amorphous Te42Sb6S52
functional: ML-hybrid DFT (HSE06)
remark: a learned potential made the glass
estimated Eg excluding tail states: 1.56 eV

SrLaAuO2S in Cmcm
functional: ML-hybrid DFT (HSE06)
electronic part of the relative permittivity (εel): 5.10

KNa₂Ga₃Sb₁₂ in Pnma, #62
functional: ML-hybrid DFT (HSE06)
estimated bandgap energy: 0.81 eV

Ca7SeCl12 in R-3, (11-20) surface
functional: ML-r²SCAN+rVV10
surface formation energy: 0.40 J/m2